Machine-learning estimates for real and hypothetical materials (not calculations).

Task: estimate the ML-r2SCAN result for Mo alloyed with Sn (T = 600 K).
Answer: Gibbs energy of GB segregation -0.92 eV

Task: estimate the ML-r2SCAN result for La₄CoAg (space group C2/m).
Answer: G 12.1 GPa

Q: What does ML-r2SCAN give for a dilute V dopant in iridium (space group Fm3̄m)?
A: The heat of solution ΔH_sol from the pure element is -2.01 eV.

Q: What does ML-r2SCAN give for the (010) surface of Y6GaSi2 (space group Immm)?
A: The surface energy γ is 1.20 J/m².

Task: estimate the ML-r²SCAN+rVV10 result for Tl₂UBr₅F (space group Cm).
Answer: electron effective mass m* 16.9 m₀

Q: What does ML-r²SCAN+rVV10 give for BaTe₂PtS₂Br₄ (space group C2/m)?
A: The electron effective mass m* is 0.48 m₀.

Task: estimate the ML-r²SCAN+rVV10 result for R-3c InF3(10-14) on Pa-3 MgSe2(100) (remark: this method failed a lab check).
Answer: work of separation W_sep 1.29 J/m²

Task: estimate the ML-r2SCAN result for Lu₆IrO₁₂ (space group R3̄) (at 300 K).
Answer: monoisotopic lattice thermal conductivity 4.5 W m-1 K-1

Q: What does ML-HSE06 give for Sr₂MnC₂O₇ (space group P4̄2₁m)?
A: The high-frequency dielectric constant is 2.71.

Task: estimate the ML-r²SCAN+rVV10 result for Cs₂Ag₂PbBr₆ (001) (space group C2/m).
Answer: ionization potential (IP) 5.50 eV

Task: estimate the ML-r2SCAN result for Ca3Mo on amorphous HfO2 (remark: a learned potential made the glass).
Answer: unrelaxed work of separation 2.93 J/m²

Q: What does ML-r2SCAN give for amorphous Zr₃₁.₄La₂.₄O₆₆.₃ (remark: a learned potential made the glass)?
A: The ε(0) is 24.4.

Q: What does ML-r²SCAN+rVV10 give for RbCuTeS₃ (space group Pmn2₁)?
A: The hole effective mass is 1.99 m₀.

Task: estimate the ML-r²SCAN+rVV10 result for amorphous Hf84Zr11Ni5 oxynitride with 33% N (remark: a learned potential made the glass).
Answer: mass density ρm 9.37 g/cm³

Task: estimate the ML-r2SCAN result for W₃Pt (space group Cmmm).
Answer: bulk modulus K 318 GPa

Q: What does ML-optB86b-vdW give for Zr₅Mo₂AsP₃O₆ (space group Cmmm)?
A: The estimated band gap is 0.00 eV.

Task: estimate the ML-r2SCAN result for the Er₅Si₃/In₂AsP (001) contact.
Answer: interface energy E_int -1.07 J/m²

Q: What does ML-r2SCAN give for the crystalline ZrN/amorphous SiO₂ interface (remark: a learned potential made the glass)?
A: The unrelaxed work of separation is 1.42 J/m².

Q: What does ML-r2SCAN give for BaCuV₂O₇ (space group Pnma)?
A: The optical dielectric constant calculated with r2SCAN is 4.23.

Q: What does ML-r²SCAN on a learned potential's paths give for hafnium diffusion via vacancies in MnHfO₃ (space group R3c) (ion charge: 2, path: the easiest)?
A: The activation energy for migration is 3.36 eV.

Q: What does ML-r²SCAN+rVV10 with HSE06 band edges give for the Ge₂As₂Te₅ (0001)/BaCu₂O₂ (100) interface?
A: The valence band lineup (Ge₂As₂Te₅ measured from BaCu₂O₂) is 0.50 eV.

Q: What does ML-r²SCAN+rVV10 give for ordered Al₂Cd₀.₄Hg₀.₆SiSb₄ (001) (space group I4̄2m)?
A: The ionization potential (IP) is 4.87 eV.

Task: estimate the ML-r²SCAN+U result for FrNbNi3Pd2O2F12 (space group Pnma) (at 300 K).
Answer: monoisotopic lattice thermal conductivity 1.59 W m-1 K-1

Q: What does ML-r2SCAN give for the AlHf/amorphous SiO₂ interface (remark: a learned potential made the glass)?
A: The unrelaxed work of separation is 1.64 J/m².